Machine-learning estimates, not calculations

Calculations on the In-Cl pair (In_Zn–Cl_i) in zinc monoxide with surrogate HSE06 yield a binding energy of the complex ((In_Zn-Cl_i)•• formed from In_Zn• + Cl_i•, energy cost of separating the pair) of -0.57 eV.

With ML-estimated HSE06, we obtain for the Na-Fe pair (Na_Zr–Fe_i) in monoclinic zirconium(IV) oxide (P21/c) a binding energy of the complex (neutral pair from neutral constituents, energy cost of separating the pair) of 7.09 eV.

Calculations on the Cu-N pair (Cu_i–N_i) in gallium mononitride with ML-predicted HSE06 yield a binding energy of the complex ((Cu_i-N_i)•• formed from Cu_i• + N_i•, energy cost of separating the pair) of -0.06 eV.

Calculations on the Be-O pair (Be_i–O_i) in α-quartz silicon(IV) oxide with estimated HSE06 yield a binding energy of the complex (EF at midgap, energy cost of separating the pair) of 3.67 eV.

With surrogate HSE06, we obtain for the Ni-H pair (Ni_Al–H_i) in aluminium arsenide a binding energy of the complex (neutral pair from neutral constituents, energy cost of separating the pair) of 1.98 eV.

Calculations on the As-vacancy pair (As_O–v_O) in hafnium zirconate (Pc) (chemically ordered alloy) with ML-predicted HSE06 yield a binding energy of the complex ((As_O-v_O)′′′ formed from As_O′ + v_O′′, energy cost of separating the pair) of 0.6 eV.

Calculations on the Fe-Fe pair (Fe_Ga–Fe_Ga) in β-gallium sesquioxide (C2/m) with surrogate HSE06 yield a binding energy of the complex (neutral pair from neutral constituents, energy cost of separating the pair) of 0.1 eV.

With surrogate HSE06, we obtain for the In-F pair (In_Ga–F_i) in gallium monophosphide a binding energy of the complex ((In_Ga-F_i)′ formed from In_Ga× + F_i′, energy cost of separating the pair) of 0.11 eV.

With ML-estimated HSE06, we obtain for P on Si's site next to a vacancy of Si in 3C-SiC (F-43m) a binding energy of the complex ((P_Si-v_Si)• formed from P_Si• + v_Si×, energy cost of separating the pair) of 0.04 eV.

Calculations on the O-Zr pair (O_N–Zr_Si) in β-trisilicon tetranitride (P63/m) with ML-HSE06 yield a binding energy of the complex (neutral pair from neutral constituents, energy cost of separating the pair) of 1.13 eV.

With estimated HSE06, we obtain for the Se-O pair (Se_N–O_i) in hexagonal boron nitride a binding energy of the complex (EF at midgap, energy cost of separating the pair) of 1.97 eV.

With ML-estimated HSE06, we obtain for Mg on Zn's site next to Zr on Zn's site in zinc-blende ZnS (F-43m) a binding energy of the complex ((Mg_Zn-Zr_Zn)× formed from Mg_Zn× + Zr_Zn×, energy cost of separating the pair) of 0.11 eV.

Calculations on the B-vacancy pair (B_Zr–v_Zr) in zircon (ZrSiO4) with surrogate HSE06 yield a binding energy of the complex ((B_Zr-v_Zr)′ formed from B_Zr′ + v_Zr×, energy cost of separating the pair) of 1.15 eV.

Calculations on Re on In's site next to interstitial Fe in bixbyite In2O3 (Ia-3) with surrogate HSE06 yield a binding energy of the complex (neutral pair from neutral constituents, energy cost of separating the pair) of 0.43 eV.

Calculations on Al on W's site next to C on W's site in 2H-WSe2 (P63/mmc) with surrogate HSE06 yield a binding energy of the complex ((Al_W-C_W)′ formed from Al_W′ + C_W×, energy cost of separating the pair) of 0.54 eV.

With surrogate HSE06, we obtain for the C-Ti pair (C_La–Ti_La) in hexagonal lanthanum sesquioxide (P-3m1) a binding energy of the complex (neutral pair from neutral constituents, energy cost of separating the pair) of 1.49 eV.

With ML-estimated HSE06, we obtain for the Be-Mo pair (Be_In–Mo_In) in indium monophosphide a binding energy of the complex (EF at the CBM, energy cost of separating the pair) of 0.03 eV.

With ML-predicted HSE06, we obtain for Ag on Si's site next to Fe on Si's site in HfSiO4 (I41/amd) a binding energy of the complex ((Ag_Si-Fe_Si)× formed from Ag_Si× + Fe_Si×, energy cost of separating the pair) of 0.73 eV.

With estimated HSE06, we obtain for the Cu-Cu pair (Cu_i–Cu_i) in hafnium(IV) oxide (Pca21) a binding energy of the complex (neutral pair from neutral constituents, energy cost of separating the pair) of 1.28 eV.

With estimated HSE06, we obtain for S on O's site next to interstitial O in InGaZnO4 (P2/m) (an ordered alloy) a binding energy of the complex (neutral pair from neutral constituents, energy cost of separating the pair) of 0.43 eV.

With ML-HSE06, we obtain for the F-Ni pair (F_O–Ni_i) in cubic yttrium sesquioxide (Ia-3) a binding energy of the complex ((F_O-Ni_i)′′ formed from F_O′ + Ni_i′, energy cost of separating the pair) of 0.53 eV.

With ML-predicted HSE06, we obtain for the Cl-Sn pair (Cl_N–Sn_Al) in aluminium nitride a binding energy of the complex ((Cl_N-Sn_Al)′ formed from Cl_N× + Sn_Al′, energy cost of separating the pair) of 1.47 eV.

With ML-estimated HSE06, we obtain for S on Si's site next to interstitial Mn in diamond cubic Si (Fd-3m) a binding energy of the complex (neutral pair from neutral constituents, energy cost of separating the pair) of 1.5 eV.

Calculations on the Mn-Si pair (Mn_Al–Si_Al) in theta-aluminum(III) oxide with ML-HSE06 yield a binding energy of the complex (EF at the CBM, energy cost of separating the pair) of -0.03 eV.

With surrogate HSE06, we obtain for F on S's site next to N on S's site in 2H-WS2 (P63/mmc) a binding energy of the complex (EF at the CBM, energy cost of separating the pair) of 0.23 eV.

With ML-estimated HSE06, we obtain for the Te-Co pair (Te_O–Co_i) in cuprite red copper oxide a binding energy of the complex ((Te_O-Co_i)•• formed from Te_O× + Co_i••, energy cost of separating the pair) of 0.29 eV.

With surrogate HSE06, we obtain for As on S's site next to Ti on Mo's site in 2H-MoS2 (P63/mmc) a binding energy of the complex ((As_S-Ti_Mo)• formed from As_S× + Ti_Mo× + h⁺, energy cost of separating the pair) of 0.49 eV.

Calculations on the Ge-Cr pair (Ge_Si–Cr_i) in sinoite (disilicon dinitride oxide) with ML-HSE06 yield a binding energy of the complex ((Ge_Si-Cr_i)•• formed from Ge_Si× + Cr_i••, energy cost of separating the pair) of 0.19 eV.

With ML-HSE06, we obtain for the F-Fe pair (F_i–Fe_i) in magnesium monoxide a binding energy of the complex (EF at midgap, energy cost of separating the pair) of 0.76 eV.

Calculations on the In-Ti pair (In_Zn–Ti_Zn) in zinc monoselenide with ML-HSE06 yield a binding energy of the complex ((In_Zn-Ti_Zn)•• formed from In_Zn• + Ti_Zn•, energy cost of separating the pair) of -0.24 eV.

Calculations on In on C's site next to interstitial C in C (Fd-3m) with ML-predicted HSE06 yield a binding energy of the complex ((In_C-C_i)• formed from In_C× + C_i•, energy cost of separating the pair) of 3.74 eV.

With estimated HSE06, we obtain for the Ba-Mg pair (Ba_Ga–Mg_Ga) in gallium monoarsenide a binding energy of the complex ((Ba_Ga-Mg_Ga)′ formed from Ba_Ga× + Mg_Ga′, energy cost of separating the pair) of 0.18 eV.